formula & theory & remark & gravimetric density [g cm⁻³] \\
\hline
amorphous lanthanum tantalum zirconium oxide (La$_{0.8}$Ta$_{0.11}$Zr$_{0.09}$O$_{1.655}$) & ML-r2SCAN+rVV10 & a learned potential made the glass & 6.45 \\
amorphous bismuth niobium oxide (Nb/(Bi+Nb) = 0.31) & ML-r2SCAN+rVV10 & a learned potential made the glass & 7.35 \\
amorphous boron calcium silicon aluminum oxide (Ca/(B+Ca+Si+Al) = 0.24, Si/(B+Ca+Si+Al) = 0.13, Al/(B+Ca+Si+Al) = 0.1) & ML-r2SCAN+rVV10 & a learned potential made the glass & 2.47 \\
amorphous Si44B40La11Ce5 oxide & ML-r2SCAN+rVV10 & a learned potential made the glass & 2.90 \\
amorphous Te-Se-Si (31 at.% Se and 16 at.% Si, balance Te) & ML-r2SCAN+rVV10 & a learned potential made the glass & 4.67 \\
amorphous niobium gallium hafnium oxide (Nb$_{0.87}$Ga$_{0.08}$Hf$_{0.05}$O$_{2.395}$) & ML-r2SCAN+rVV10 & a learned potential made the glass & 4.37 \\
amorphous Fe76In17B5W2 & ML-r2SCAN meta-GGA & a learned potential made the glass & 8.01 \\
amorphous aluminum magnesium silicon phosphorus oxide (Al$_{0.77}$Mg$_{0.1}$Si$_{0.07}$P$_{0.06}$O$_{1.545}$) & ML-r2SCAN+rVV10 & a learned potential made the glass & 3.02 \\
amorphous lead aluminum oxide (Pb$_{0.85}$Al$_{0.15}$O$_{1.075}$) & ML-r2SCAN+rVV10 & a learned potential made the glass & 7.61 \\
amorphous zirconium lanthanum yttrium oxide (La/(Zr+La+Y) = 0.38, Y/(Zr+La+Y) = 0.19) & ML-r2SCAN+rVV10 & a learned potential made the glass & 5.73 \\
amorphous Si-Se-Te-Ge (35 at.% Se, 20 at.% Te and 10 at.% Ge, balance Si) & ML-r2SCAN+rVV10 & a learned potential made the glass & 3.83 \\
amorphous In48Ge30Ga22 oxide & ML-r2SCAN+rVV10 & a learned potential made the glass & 5.82 \\
amorphous LuWON (19.8 at.% Lu, 19 at.% W, 10.4 at.% O and 50.8 at.% N) & ML-r2SCAN+rVV10 & a learned potential made the glass & 9.59 \\
amorphous germanium boron oxide (B/(Ge+B) = 0.36) & ML-r2SCAN+rVV10 & a learned potential made the glass & 3.12 \\
amorphous Si29In25Sb23Ga23 oxide & ML-r2SCAN+rVV10 & a learned potential made the glass & 4.92 \\
amorphous boron lanthanum oxide (B$_{0.7}$La$_{0.3}$O$_{1.5}$) & ML-r2SCAN+rVV10 & a learned potential made the glass & 3.92 \\
amorphous hafnium tin zinc oxide (Sn/(Hf+Sn+Zn) = 0.31, Zn/(Hf+Sn+Zn) = 0.3) & ML-r2SCAN+rVV10 & a learned potential made the glass & 7.62 \\
amorphous titanium germanium oxide (Ti$_{0.7}$Ge$_{0.3}$O$_{2}$) & ML-r2SCAN+rVV10 & a learned potential made the glass & 3.94 \\
amorphous Ga-Se-P-S (33 at.% Se, 11 at.% P and 2 at.% S, balance Ga) & ML-r2SCAN+rVV10 & a learned potential made the glass & 4.79 \\
amorphous In38Sn29Ni18Ga15 oxide & ML-r2SCAN+rVV10 & a learned potential made the glass & 6.45 \\
amorphous tin aluminum magnesium oxide (Al/(Sn+Al+Mg) = 0.31, Mg/(Sn+Al+Mg) = 0.16) & ML-r2SCAN+rVV10 & a learned potential made the glass & 5.32 \\
amorphous boron aluminum zinc oxide (B$_{0.84}$Al$_{0.1}$Zn$_{0.06}$O$_{1.47}$) & ML-r2SCAN+rVV10 & a learned potential made the glass & 2.13 \\
amorphous SiAlZrON (22.9 at.% Si, 9.3 at.% Al, 6.6 at.% Zr, 37.3 at.% O and 23.8 at.% N) & ML-r2SCAN+rVV10 & a learned potential made the glass & 3.34 \\
amorphous aluminum magnesium oxide (Al$_{0.85}$Mg$_{0.15}$O$_{1.425}$) & ML-r2SCAN+rVV10 & a learned potential made the glass & 3.10 \\